Estimated by a model fitted to DFT

film of Ni₃Se₂(101̄1) (R32) on CdAs₂(110) (I4₁22) by ML-estimated r²SCAN+rVV10 (remark: this method failed a lab check: work of separation) -> interfacial work of separation 0.74 J/m2
film of MoO₂(010) (P2₁/c) on MgPdF₆(011̄2) (R3̄) by ML-estimated r²SCAN+rVV10 (remark: this method failed a lab check: work of separation) -> interfacial work of separation 1.61 J/m2
film of CoSi(100) (P2₁3) on PdAs₂(100) (Pa3̄) by ML-estimated r²SCAN+rVV10 -> interfacial work of separation 2.41 J/m2
CuZn(110) on Sn-ended Ti2SnC(0001) (211 MAX structure) by ML-estimated r²SCAN+rVV10 (remark: this method has passed no lab check, and failed one on pairs that react) -> interfacial work of separation 1.94 J/m2
film of ZnS(111)B (F4̄3m) on CaF₂(111) (Fm3̄m) by ML-estimated r²SCAN+rVV10 -> interfacial work of separation 0.55 J/m2
film of YPd₃(100) (Pm3̄m) on RbI(100) (Fm3̄m) by ML-estimated r²SCAN+rVV10 (remark: this method failed a lab check: work of separation) -> interfacial work of separation 0.74 J/m2
film of HfIr₃(111) (Pm3̄m) on MoO₂(101̄) (P2₁/c) by ML-estimated r²SCAN+rVV10 -> interfacial work of separation 2.92 J/m2
film of Ca(111) (Fm3̄m) on HfRu(111) (Pm3̄m) by ML-estimated r²SCAN+rVV10 -> interfacial work of separation 2.6 J/m2
Ga(010)/TiSi₂(111) (C49 structure) by ML-estimated r²SCAN+rVV10 (remark: this method has passed no lab check, and failed one on pairs that react) -> interfacial work of separation 1.79 J/m2
Pm-3m NbRh3(111) on P41212 Ti5Si4(001) by ML-estimated r²SCAN+rVV10 -> interfacial work of separation 4.34 J/m2
R-3m CuRhO2(01-12) on Fm-3m PbS(100) by ML-estimated r²SCAN+rVV10 -> interfacial work of separation 1.29 J/m2
film of Sc₅Ge₃(0001) (P6₃/mcm) on ThNi₂(0001) (P6/mmm) by ML-estimated r²SCAN+rVV10 -> interfacial work of separation 3.6 J/m2
Pm-3m TbHg(111) on F-43m CdTe(111)B by ML-estimated r²SCAN+rVV10 (remark: this method failed a lab check: work of separation) -> interfacial work of separation 1.9 J/m2
film of CaAg(010) (Cmcm) on YB₂(112̄0) (P6/mmm) by ML-estimated r²SCAN+rVV10 -> interfacial work of separation 1.6 J/m2
film of BaO(100) (Fm3̄m) on Cu₂ZnSnS₄(001) (I4̄) by ML-estimated r²SCAN+rVV10 -> interfacial work of separation 1.19 J/m2
Pm-3m MgPd(110) on Pm-3m ScPt(111) by ML-estimated r²SCAN+rVV10 -> interfacial work of separation 2.53 J/m2